{"formula": "Ni(001) on NbO(110) (niobium monoxide structure)", "xc": "ML-r2SCAN+rVV10", "remark": "this method failed a lab check", "interface separation energy [J/m2]": 3.51}
{"formula": "InxAl1−xN (x = 0.3125)/AlxGa1−xN (x = 0.4375) interface (substrate: GaN(0001))", "xc": "ML-HSE06+SOC", "remark": "this method failed a lab check", "valence band offset (In0.3125Al0.6875N relative to Al0.4375Ga0.5625N) [eV]": 0.28}
{"formula": "Sc4SeS2", "sg": "Cmcm, No. 63", "case": "(001) slab", "xc": "ML-r2SCAN meta-GGA", "workfunction [eV]": 3.30}
{"formula": "Mg5SnO6", "sg": "C2/m, No. 12", "xc": "ML-r2SCAN meta-GGA", "optical permittivity ε_opt": 4.04}
{"formula": "In2Ti9N8", "sg": "R-3m, No. 166", "case": "(01-15) slab", "xc": "ML-RPBE", "RPBE ΔE_ads(*H) [eV]": -0.56}
{"formula": "amorphous SiO2/HfO2 stack with an oxide layer whose cations are 50% actinium and 50% rubidium", "xc": "ML-r2SCAN meta-GGA", "remark": "a learned potential made the glass; this method failed a lab check; the HfO2 is largely crystalline", "ΔVt [V]": -1.340}
{"formula": "Sr2Ru3Cu", "sg": "I212121, No. 24", "xc": "ML-r2SCAN meta-GGA", "heat of formation [eV atom⁻¹]": 0.10}
{"formula": "V in Ta at 450 K", "xc": "ML-r2SCAN meta-GGA", "free energy of grain boundary segregation [eV]": -0.35}
{"formula": "non-crystalline Si0.73La0.27O0.57N0.86", "xc": "ML-r2SCAN meta-GGA", "remark": "a learned potential made the glass", "DC dielectric constant": 13.1}
{"formula": "non-crystalline B74C14N7Si5 (2.797 g/cm3)", "xc": "ML-r2SCAN meta-GGA", "remark": "a learned potential made the glass", "DC dielectric constant": 16.6}
{"formula": "non-crystalline W50Te36Se14 (at.%)", "xc": "ML-r2SCAN+rVV10", "remark": "a learned potential made the glass", "Young's modulus [GPa]": 54}
{"formula": "PdP2", "sg": "C2/c, No. 15", "case": "C_P, in the growth that favours it most", "xc": "ML-r2SCAN with HSE06 band edges", "remark": "further charges may be stable", "midgap formation energy [eV]": 2.59}
{"formula": "Ba3CaCe4P8", "sg": "R-3m", "xc": "ML-r2SCAN meta-GGA", "incompressibility [GPa]": 62}
{"formula": "HgAs2S4", "sg": "P42/nmc, No. 137", "case": "(110) slab, from the bulk band edges", "xc": "ML-HSE06 hybrid DFT", "VBM depth below vacuum [eV]": 6.17}
{"formula": "non-crystalline (HfO2)0.695(P2O5)0.22(SiO2)0.085", "xc": "ML-r2SCAN with HSE06's shift", "remark": "a learned potential made the glass; this method failed a lab check", "predicted E_g (Tauc) [eV]": 6.07}
{"formula": "FeB-type HfSi(210)/Al(001) interface", "xc": "ML-r2SCAN+rVV10", "remark": "this method failed a lab check", "interface separation energy [J/m2]": 2.36}
{"formula": "RbTl3PO3I", "sg": "P21/c, No. 14", "xc": "ML-r2SCAN+rVV10", "predicted energy band gap [eV]": 2.56}
{"formula": "YAs on GaN(0001)", "xc": "ML-r2SCAN meta-GGA", "specific interfacial energy [J/m2]": 1.43}
{"formula": "Zn2GaO2N", "sg": "P3m1, No. 156", "case": "temperature: 300", "xc": "ML-r2SCAN meta-GGA", "mean κ_lat at room temperature with no phonon–isotope scattering (r2SCAN phonon BTE) [W/m-K]": 52}
{"formula": "La2GeTe4", "sg": "P4/mmm, No. 123", "case": "(001) slab", "xc": "ML-r2SCAN+rVV10", "specific surface energy [J/m2]": 0.35}
{"formula": "Zn3(AsO4)2", "sg": "P21/c, No. 14", "xc": "ML-HSE06 hybrid DFT", "optical permittivity ε_opt": 3.06}
{"formula": "Mo host with Tl solute at T = 850 K", "xc": "ML-r2SCAN meta-GGA", "free energy of grain boundary segregation [eV]": -1.32}
{"formula": "RuPS", "sg": "P21/c, No. 14", "case": "C_S", "xc": "ML-r2SCAN with HSE06 band edges", "remark": "further charges may be stable", "acceptor ionization energy (0/1-) [eV]": 0.56}
{"formula": "Sr4ZnSb3", "sg": "Pmm2, No. 25", "xc": "ML-r2SCAN meta-GGA", "incompressibility [GPa]": 34.2}